# Approximate values from a learned model for real and hypothetical materials (not first-principles results)

With ML-r2SCAN+rVV10, we obtain for NaF (001) with a Ba (110) overlayer (remark: this method failed a lab check) an interfacial work of separation of 0.24 J m⁻².
With ML-r2SCAN+rVV10, we obtain for the (321) surface of Mg16TeS15 [I-43m] a surface energy of 0.91 J m⁻².
Calculations on B migration by the interstitial mechanism in B4SbAs3 [P-43m] (path: the easiest) with ML-r2SCAN+rVV10 on a learned potential's paths yield a migration energy of 0.63 eV.
With ML-r2SCAN with HSE06 band edges, we obtain for interstitial O in RbKAs2O6 [C2/c] (in the growth that favours it most) (remark: further charges may be stable) an energy of defect formation with the Fermi level at the gap centre of 2.33 eV.
Calculations on MgSiN2 (010) with a Sn (100) overlayer with ML-r2SCAN+rVV10 (remark: this method failed a lab check) yield an interfacial work of separation of 0.94 J m⁻².
With ML-r²SCAN, we obtain for the (1-10) face of Li7OsO6 [P1, triclinic] (from the bulk band edges) an IP of 3.53 eV.
Calculations on Nb6MoGe3 [P21/m] with ML-r²SCAN yield an intraband plasma frequency of 2.48 eV.
With ML-r2SCAN+rVV10 with HSE06 band edges, we obtain for monolayer SnS contacted by Sb (01-12) (remark: this method failed a lab check) a barrier height ΦBn of 1.06 eV.
With ML-r2SCAN+D3, we obtain for glassy Te67Se17Si11As5 (remark: a learned potential made the glass) a predicted band gap Eg excluding band-tail states of 1.09 eV.
With ML-HSE06 on a learned potential's paths, we obtain for interstitial yttrium (Y_i) diffusion in LaY7Si7GeO28 [P2_1, monoclinic] (ion charge: 3, path: the easiest) a migration energy of 1.90 eV.
With ML-r2SCAN+rVV10 with HSE06 band edges, we obtain for nitrogen incorporated on the selenium sublattice (N_Se) in Ag2BePoSe4 [I-4, tetragonal] (remark: further charges may be stable) a charge-state transition level (0/-) referenced to the VBM of 0.01 eV.
Calculations on Fm-3m LaSb(100) on Immm CsO(011) with ML-r2SCAN+rVV10 (remark: this method failed a lab check) yield an interfacial work of separation of 0.26 J m⁻².
Calculations on Ca3PN (100) on top of YSi (001) with ML-r2SCAN+rVV10 (remark: this method failed a lab check) yield an interfacial work of separation of 1.57 J m⁻².
With ML-r2SCAN+U, we obtain for KMnZrF7 [C2/m, monoclinic] a me* of 15.6 m0.
With ML-r2SCAN+rVV10, we obtain for BaHfFeGe4 [Pmm2, orthorhombic] a ΔHf of -0.36 eV/atom.
With ML-r²SCAN, we obtain for Rb3PSe3S [R3c, rhombohedral] an effective mass (holes) of 3.3 m0.
With ML-r2SCAN+rVV10, we obtain for KIrSe2 [I4/m, tetragonal] (temperature: 300) a direction-averaged phonon thermal conductivity of the isotopically pure crystal at 300 K from the Boltzmann transport equation with r2SCAN of 4.0 W/m·K.
With ML-r2SCAN+rVV10, we obtain for a dilute Ga dopant in Sb [R-3m, rhombohedral] a dissolution energy from the elemental solute of 0.24 eV.
Calculations on glassy Te63Sb25Ge12 with ML-r2SCAN+rVV10 (remark: a learned potential made the glass) yield a ΔE_form of 0.03 eV/atom.
Calculations on GdMn12 [I4/mmm, tetragonal] with ML-r²SCAN yield an intraband plasma frequency of 1.68 eV.
Calculations on InAlSnO4 [P4/nmm, tetragonal] with ML-r2SCAN+rVV10 yield a predicted VBM–CBM gap of 1.18 eV.
Calculations on TiPd5Sb [P4/mmm, tetragonal] with ML-r²SCAN yield an intraband plasma frequency of 2.65 eV.
Calculations on Sr6Al3Si3AsN10 [P-1, triclinic] with ML-HSE06 yield a predicted VBM–CBM gap of 3.00 eV.
Calculations on the (001) face of NbSe3 [P-1, triclinic] (from the bulk band edges) with ML-HSE06 yield an IP of 5.17 eV.
Calculations on Li3BrCl2 [Fdd2, orthorhombic] with ML-evGW0 yield a predicted VBM–CBM gap of 8.86 eV.
Calculations on a dilute Al dopant in Ta [Im-3m, cubic] with ML-r²SCAN yield a dissolution energy from the elemental solute of -0.41 eV.
With ML-HSE06, we obtain for a neutral oxygen vacancy (V_O) in BaSr2TeO6 [R-3, rhombohedral] (O-rich chemical potentials) an E_form of 3.51 eV.
With ML-HSE06, we obtain for Rb6BaCo2SbO8 [R-3m] an electronic contribution to the dielectric constant of 3.20.
With ML-r²SCAN, we obtain for TiTaO4 [P2_1, monoclinic] an effective mass (holes) of 9.7 m0.
Calculations on PrZn2Al2 [I4/mmm, tetragonal] with ML-r²SCAN yield an intraband plasma frequency of 4.92 eV.
With ML-HSE06, we obtain for Ba2SrNiO6 [Fm-3m, cubic] a predicted VBM–CBM gap of 0.89 eV.
Calculations on a PtO2 (010)/LiI (100) junction, lattice match 2 with ML-r2SCAN+rVV10 with HSE06 band edges yield a valence band offset ΔEv (positive if lower in the substrate) of -0.19 eV.